Values estimated by a neural network for materials that may not exist (not simulated directly):

| compound | theory | remark | result |
|---|---|---|---|
| glassy Si0.75Ta0.25O1.97N0.104 | ML-r2SCAN | a learned potential made the glass | predicted bandgap with tail states 3.29 eV |
| glassy Ga8Si11Se47S34 | ML-r2SCAN+D3 | a learned potential made the glass | predicted E_g excluding tail states 1.68 eV |
| glassy Si0.6Al0.33Y0.07O1.221N0.386 | ML-HSE06 | a learned potential made the glass | predicted bandgap with tail states 4.67 eV |
| amorphous Sb25Ge21Se45S9 | ML-HSE06 | a learned potential made the glass | predicted E_g excluding tail states 1.86 eV |
| glassy Si23As13Te36Se28 | ML-r2SCAN+D3 | a learned potential made the glass | predicted E_g excluding tail states 1.52 eV |
| glassy La0.77Y0.23O0.83N0.447 | ML-r2SCAN | a learned potential made the glass | predicted bandgap with tail states 2.24 eV |
| amorphous Sb16Te84 | ML-HSE06 | a learned potential made the glass | predicted E_g excluding tail states 1.05 eV |
| glassy 68.1Al2O3·31.9SiO2 | ML-r2SCAN | a learned potential made the glass | predicted bandgap with tail states 4.27 eV |
| glassy 55.1SiO2·24.6Al2O3·20.3Y2O3 | ML-r2SCAN | a learned potential made the glass | predicted bandgap with tail states 4.56 eV |
| glassy 69GeO2·14.3Al2O3·11.9MgO·4.8La2O3 | ML-HSE06 | a learned potential made the glass | predicted bandgap with tail states 4.81 eV |
| glassy Ta0.52Sr0.27Si0.21O0.995N0.663 | ML-r2SCAN | a learned potential made the glass | predicted bandgap with tail states 2.68 eV |
| amorphous Pa56Si40Y4 oxide | ML-r2SCAN | a learned potential made the glass | predicted bandgap with tail states 3.41 eV |